Calculated results with some random noise added

approximate r2SCAN run on 3C-SiC, S_Si-V_Si pair [+1], unpaired electrons: 1 finished: migration barrier (in all three dimensions) = 5.33 eV
approximate HSE06 run on polar orthorhombic HfO2, Mg_Hf-Sr_Hf complex finished: equilibrium binding energy at the conduction band's bottom = -0.61 eV
approximate HSE06 run on zinc-blende GaP in F-43m, Mg_Ga-Si_Ga complex finished: binding energy associated with Mg_Ga(-1) + Si_Ga(+1) → Mg_Ga–Si_Ga(0) = 0.72 eV
approximate HSE06 run on zircon-type ZrSiO4, V_O-V_Si complex (remark: the host may rearrange around v_O–v_Si(+1); v_O–v_Si can rearrange into a lower defect) finished: position of the +1/-2 level above the VBM = 2.42 eV
approximate HSE06 run on cubic Y2O3 in Ia-3, Ca on Y's site next to a vacancy of O finished: binding energy (positive if they attract) (Ca_Y(-1) + v_O(0) → Ca_Y–v_O(-1)) = -0.1 eV
approximate HSE06 run on monoclinic ZrO2 in P21/c, F on O's site next to Y on Zr's site finished: transition level above valence band (0/-1) = 5.03 eV
approximate r2SCAN run on Ge in Fd-3m, migration of interstitial Co, diamond-cubic, charge +1, unpaired electrons: 2 (remark: The search reached its limit of time before it had tried every likely hop, so a lower path is likelier than usual) finished: migration barrier (in all three dimensions) = 0.72 eV
approximate HSE06 run on B4 ZnO, H_i defect immediately neighbouring one Ag atom in place of a host Zn atom finished: charge transition level (+1/0) below the conduction band minimum = 1.84 eV
approximate HSE06 run on litharge-type SnO, Y substituting for Sn paired with one Y atom in place of a host Sn atom at nearest-neighbour distance finished: pair binding energy at total charge 0 = 0.93 eV
approximate HSE06 run on diamond cubic Si in Fd-3m, nearest-neighbor pair of an In atom occupying a Si site and C on the Si site finished: fixed-charge binding energy for C_Si(0) + In_Si(-1) → C_Si–In_Si(-1) = 0.81 eV
approximate HSE06 run on zinc-blende SiGe, Sb in place of one Si atom paired with a H interstitial, an ordered alloy (remark: Sb_Si–H_i(0) can rearrange into a lower defect; Sb_Si–H_i can rearrange into a lower defect) finished: +2/0 level, VBM-referenced = 0.11 eV
approximate HSE06 run on HfSiO4 in I41/amd, V_Si-H_i pair (remark: v_Si(-4) may not be converged; v_Si can rearrange into a lower defect) finished: binding energy with the Fermi level at the conduction band's bottom = -1.27 eV
approximate HSE06 run on α-Al2O3, C on Al's site next to Mg on Al's site (remark: C_Al–Mg_Al(-4) has rearranged away from the named sites; the host may rearrange around C_Al–Mg_Al(-4); C_Al–Mg_Al(-4) may not be converged) finished: ε(-2/-4) above the valence band maximum = 6.1 eV
approximate r2SCAN run on Si3N4 in P63/m, tantalum migration by the interstitial mechanism, β-phase, charge +2, unpaired electrons: 3 finished: migration energy (along [0 0 1]) = 1.84 eV
approximate HSE06 run on 2H-WSe2, W monovacancy adjacent to a vacancy left by a missing W atom (remark: v_W–v_W(-3) may not be converged) finished: -2/-3 ionization level above the VBM = 2.04 eV
approximate HSE06 run on CuAu-I ordered InGaAs2 in P-4m2, Be on Ga's site next to Zn on Ga's site, an ordered alloy finished: pair binding energy at total charge -2 = -0.27 eV
approximate HSE06 run on anatase TiO2 in I41/amd, niobium at a titanium site beside a Mg_Ti substitution (remark: the host may rearrange around Mg_Ti–Nb_Ti(+1)) finished: binding energy (attraction positive) for Mg_Ti(0) + Nb_Ti(+1) → Mg_Ti–Nb_Ti(+1) = -0.03 eV
approximate HSE06 run on wurtzite GaN, nearest-neighbor pair of Zn at a Ga site and Al replacing a Ga atom finished: pair binding energy for a Fermi level at mid-gap = -0.35 eV
approximate r2SCAN run on rock-salt MgO, Sn_int, q = +2 finished: migration barrier (in all three dimensions) = 1.81 eV
approximate HSE06 run on beta-Ga2O3 in C2/m, Be_Ga substitution next to Fe on the Ga site finished: binding energy at E_F = the conduction band's bottom = -0.28 eV
approximate HSE06 run on alpha-quartz SiO2 in P3221, substitutional boron on the silicon sublattice finished: 0/-1 level, VBM-referenced = 1.41 eV
approximate HSE06 run on 2H-AlN, N vacancy beside a Ca_Al substitution finished: pair binding energy for a Fermi level at mid-gap = 1.62 eV
approximate HSE06 run on crystalline InGaZnO4, with Ga and Zn ordered in rows, Li on Zn's site next to Mg on Zn's site finished: binding energy (positive if they attract) (Li_Zn(+1) + Mg_Zn(0) → Li_Zn–Mg_Zn(+1)) = 0.1 eV
approximate HSE06 run on WS2 in P63/mmc, Mn interstitial [+2], bulk 2H, unpaired electrons: 5 finished: migration barrier (within the (0 0 1) plane) = 0.65 eV
approximate HSE06 run on tetragonal SrTiO3, vacant Sr site beside substitutional Al on the Ti sublattice (remark: sensitive to the host's soft mode; the perfect host can distort, which the reference lacks; the host may rearrange around Al_Ti–v_Sr(0); the host may rearrange around v_Sr(0)) finished: binding energy for Al_Ti(0) + v_Sr(0) → Al_Ti–v_Sr(0) = 0.56 eV
approximate HSE06 run on ZB InP, missing P atom beside Be replacing an In atom finished: energy released by the reaction Be_In(-1) + v_P(+3) → Be_In–v_P(+2) = 0.96 eV
approximate HSE06 run on wurtzite BeO, V_Be defect and Li occupying one Be site on neighbouring sites (remark: Li_Be–v_Be can rearrange into a lower defect) finished: energy gain upon Li_Be(-1) + v_Be(0) → Li_Be–v_Be(-1) = 0.34 eV